Values estimated by a neural network for materials that may not exist (not first-principles results)

amorphous Si50Zr36Ta14 oxide by ML-r²SCAN+rVV10 (remark: a learned potential made the glass) => ρ 4.08 g/cm3